# ML estimates for possibly hypothetical materials (not simulated directly)

| crystal | space group | case | method | remark | (0/-) defect level above the top of the valence band [eV] |
|---|---|---|---|---|---|
| ZnSi$_2$PN$_5$ | P2$_1$ | antisite nitrogen on the zinc sublattice | ML-DD-RSH-CAM | further charges may be stable | 2.69 |
| Sn3SiO8 | F222 | Pt on Sn's site | ML-r2SCAN with HSE06 band edges | further charges may be stable | 3.39 |
| LaCsS$_2$ | R-3m | antisite sulfur on the lanthanum sublattice | ML-DFT-HSE06 | further charges may be stable | 1.52 |
| ZnCaNa$_2$As$_2$ | Pmc2$_1$ | arsenic vacancy | ML-r2SCAN+rVV10 with HSE06 band edges | further charges may be stable | 1.04 |